Learned estimates of DFT results for materials that may not exist (not simulated directly)

ordered Ba0.4Ca0.6InGaS4 (No. 1); ML-r2SCAN; estimated band gap 2.7 eV
CaTm2Sc4Te6Se4 (P-1); ML-r2SCAN; hole mass 0.4 m_e
Ca3W on amorphous SiO2; ML-r2SCAN (remark: a learned potential made the glass; this method failed a lab check); effective work function 3.0 eV
Y3Sc2Mg3 (No. 71); ML-r2SCAN; plasma frequency 2.4 eV
K(110) on Mo-ended MoC(0001) (tungsten carbide structure); ML-r2SCAN+rVV10 (remark: this method failed a lab check); work of separation 1.0 J/m²
Sr2MgAs2 (No. 36), Co(Mg) defect, at the chemical potential limit most favorable to the defect; ML-r2SCAN+rVV10 with HSE06 band edges (remark: further charges may be stable); formation energy with Fermi level in mid gap 1.0 eV
AlAs0.5625Sb0.4375/Al0.3125Ga0.6875As0.8125Sb0.1875 on InP(001); ML-HSE06 with spin–orbit coupling (remark: this method failed a lab check); electron barrier from the first layer into the second -0.3 eV
orthorhombic Ca2Ge; ML-HSE06; estimated band gap 0.7 eV
amorphous Ga54As46 oxynitride with 32% N; ML-HSE06 (remark: a learned potential made the glass); estimated gap with tail states 3.3 eV
Fe3GeO (Cmcm); ML-r2SCAN; phonon-limited resistivity at 300 K 56 μΩ cm
Ru (0001)/ZrO2-terminated cubic perovskite-structured BaZrO3 (001); ML-r2SCAN+rVV10 with HSE06 band edges; electron barrier 1.8 eV
orthorhombic YGe3 (010)/trigonal SrMg2As2 (0001) junction; ML-r2SCAN+rVV10 (remark: this method failed a lab check); work of separation 1.3 J/m²
ZrTe7Se8O32 (P1); ML-HSE06 with spin–orbit coupling; hole mass 5 m_e
Mg5Rh6Br (No. 71); ML-r2SCAN; shear modulus 56 GPa
Nb5Ge3 (No. 221); ML-r2SCAN (remark: without LO-TO splitting); highest zone-center phonon frequency 289 cm-1
Ta3Co2Ru2 (I4/mmm), (001) surface; ML-r2SCAN; surface energy 2.5 J/m2